Rough figures, taken from calculations and perturbed at random.

As for the CrSi–Si(110) interface, with interfacial Ga (remark: this method failed its lab check), the electron injection barrier with approximate r2SCAN with HSE06 band edges comes out at about 0.22 eV.
For the Y_Ge–Y_Ge center in α-quartz germanium(IV) oxide (No. 152), the metastable (0/-1) acceptor level below the conduction band expected from approximate HSE06 is about 2.03 eV.
Approximate PBE0 predicts the (+1/0) donor level above the valence band for the Sn_Si–F_i center in alpha-quartz silicon(IV) oxide (No. 154) (remark: Sn_Si–F_i(+1) can rearrange into a lower defect; Sn_Si–F_i can rearrange into a lower defect; the host may rearrange around Sn_Si–F_i(+1)) to be 1.2 eV.
If you need the conduction band offset ΔE_c (positive if lower in YF3) for Ag2BaGeS4(100) grown on YF3(101), approximate r2SCAN+rVV10 with HSE06 band edges gives -2.91 eV.
The approximate HSE06 prediction for the (-1/-3) transition level above the valence band of C on Al's site next to interstitial O in α-Al2O3 (R-3c) is about 5.75 eV.
If approximate r2SCAN is used for the In0.5Al0.5P/In0.5Ga0.5P(001) heterostructure with an interfacial P atom replaced by As (areal density 0.78 × 10¹⁴ cm⁻²), the resulting impurity segregation energy (interface minus bulk In0.5Ga0.5P) is about -0.04 eV.
For reference, the approximate r2SCAN impurity segregation energy (interface minus bulk Si0.75Ge0.25) for substitutional B on Ge or Si sites at the Si0.75Ge0.25/Si(001) interface (areal density 0.84 × 10¹⁴ cm⁻²) (remark: the alloy is an ordered stand-in) is 0.03 eV.
The entry for the O_P–Zn_Ga center in 3C-gallium monophosphide records the approximate HSE06 binding energy E_b (energy released on pairing) for Fermi energy at the valence band edge as 1.04 eV.
At the approximate r2SCAN level, the metastable (+5/+4) transition level above the valence band for the Mg_Hf–N_O center in ferroelectric orthorhombic hafnium(IV) oxide (remark: the host may rearrange around Mg_Hf–N_O(+5); Mg_Hf–N_O(+5) may not be converged) is about 0.12 eV.
For diffusion of interstitial Cl in elemental silicon (No. 227, diamond-cubic, q=+1) (remark: The program warned of excitonic_instability at the lowest form or on the highest hop, so an electronic state may not be the lowest; At the highest saddle the closed shell isn't the lowest electronic state), the approximate r2SCAN energy barrier for three-dimensional migration is 2.1 eV.
